Surrogate-model predictions

Crystal & Functional & Remark & Result \\
\hline
Cmcm YGe(010) on Fd-3m YNi2(111) & estimated r²SCAN+rVV10 & - & work per unit area to separate the interface into two free surfaces 2.56 J/m2 \\
MAX-phase V$_{2}$GaC(0001)/TaN(11$\bar{2}$0) [P$\bar{6}$m2] interface & estimated r²SCAN+rVV10 & - & work per unit area to separate the interface into two free surfaces 4.85 J/m2 \\
Pnma PtSi(100) on Fm-3m TaC(100) & estimated r²SCAN+rVV10 & - & work per unit area to separate the interface into two free surfaces 2.4 J/m2 \\
P4/mmm MnPt(001) on Pm-3m LaCd(110) & estimated r²SCAN+rVV10 & - & work per unit area to separate the interface into two free surfaces 2.78 J/m2 \\
fluorite-type PtIn$_{2}$(111)/hexagonal NbAu$_{2}$(10$\bar{1}$0) interface & estimated r²SCAN+rVV10 & - & work per unit area to separate the interface into two free surfaces 2.82 J/m2 \\
hexagonal MoS$_{2}$(0001)/orthorhombic Sc$_{2}$Te$_{3}$(001) interface & estimated r²SCAN+rVV10 & - & work per unit area to separate the interface into two free surfaces 0.26 J/m2 \\
tetragonal Co$_{2}$B(101)/orthorhombic perovskite BaPbO$_{3}$(110) interface & estimated r²SCAN+rVV10 & this method failed a lab check: work of separation & work per unit area to separate the interface into two free surfaces 2.42 J/m2 \\
cubic Cu$_{3}$Au(110)/orthorhombic Ba$_{2}$ZnBi$_{2}$(010) interface & estimated r²SCAN+rVV10 & this method failed a lab check: work of separation & work per unit area to separate the interface into two free surfaces 1.37 J/m2 \\
Nb(110) on Nb2O5(110) (B-type pentoxide structure) & estimated r²SCAN+rVV10 & this method failed a lab check: a work of adhesion's change between two substrates & reversible work per unit area to separate the interface into two free surfaces 2.57 J/m2 \\
P63/mmc Nb2GaC(0001) on Pm-3m ZrRh3(111) & estimated r²SCAN+rVV10 & - & work per unit area to separate the interface into two free surfaces 5.04 J/m2 \\
Ti(0001)–Ta$_{2}$O$_{5}$(111) interface & estimated r²SCAN+rVV10 & this method failed a lab check: a work of adhesion's change between two substrates & reversible work per unit area to separate the interface into two free surfaces 3.2 J/m2 \\
bct In(101)/orthorhombic MgB$_{7}$(001) interface & estimated r²SCAN+rVV10 & this method failed a lab check: work of separation & work per unit area to separate the interface into two free surfaces 1.84 J/m2 \\
orthorhombic NiGe(101)/α-Ta(110) interface & estimated r²SCAN+rVV10 & - & work per unit area to separate the interface into two free surfaces 4.24 J/m2 \\
cubic InP(110)/cubic AlSb(110) interface & estimated r²SCAN+rVV10 & - & work per unit area to separate the interface into two free surfaces 1.63 J/m2 \\
Im-3m Ta(100) on P21/m TaSe3(10-1) & estimated r²SCAN+rVV10 & - & work per unit area to separate the interface into two free surfaces 2.62 J/m2 \\
face-centered cubic Ag(111)/SnSe(100) [Pnma] interface & estimated r²SCAN+rVV10 & this method failed a lab check: work of separation & work per unit area to separate the interface into two free surfaces 0.87 J/m2 \\